A fitted model's guesses for materials that may not exist (not first-principles results)

Calculations on B [C2/m] with ML-DFT-r2SCAN yield a static dielectric constant ε0 of 11.

Calculations on carbon replacing oxygen (C_O) in cubic HfV2O7 [Pa-3, no. 205] with ML-r2SCAN with HSE06 band edges (remark: further charges may be stable) yield a (+/0) thermodynamic transition level above the valence band edge of 3.2 eV.

With ML-r2SCAN+U+rVV10, we obtain for hexagonal K3W2Cl9 [P63/mmc, no. 194] a formation enthalpy of -1.6 eV atom⁻¹.

With ML-r2SCAN with HSE06's shift, we obtain for a-Te-Se-Ga-W (21 at.% Se, 17 at.% Ga and 16 at.% W, balance Te) (remark: a learned potential made the glass; this method failed a lab check) a predicted Tauc gap of 1.0 eV.